Learned estimates of DFT results for materials that may not exist (not first-principles results):

| Compound | Space group | Functional | Result |
|---|---|---|---|
| MgHg2Te3 | Cc | ML-r2SCAN + spin-orbit coupling | CB spin splitting 0 meV |
| CaCu8Si3Sn4Se10O6 | C2 | ML-r²SCAN | cv at 298 K 0.35 J g⁻¹ K⁻¹ |